Calculated results with some random noise added

Q: What does approximate HSE06 give for a H interstitial beside In replacing a Si atom in silicon?
A: The binding energy in the neutral charge state is 1.75 eV.